Surrogate-model predictions

o-HfO2 [Pca21, no. 29], Ca substituting for Hf paired with vanadium in an interstitial position by surrogate DFT-HSE06 => E_bind (Ca_Hf²⁻ + vanadium_i⁻ → (Ca_Hf-vanadium_i)³⁻, isolated defects minus complex) 0.09 eV
β-Ga2O3, Mn substituting for Ga paired with N in an interstitial position by estimated DFT-HSE06 => E_bind (Mn_Ga⁻ + N_i⁻ → (Mn_Ga-N_i)²⁻, isolated defects minus complex) -0.2 eV